ML estimates for real and hypothetical materials (not calculations)

Bi4Cu8O4P7 (space group P2/m) | ML-r2SCAN+rVV10 | predicted bandgap energy 0.00 eV
Rb3ThI7 (space group Cm) | ML-r2SCAN+U | electron effective mass 6.9 m0